Estimated by a model fitted to DFT

crystal  case  method  long-range migration barrier [eV]
monoclinic ZrO2  interstitial Al, q = -1  surrogate r2SCAN  2.13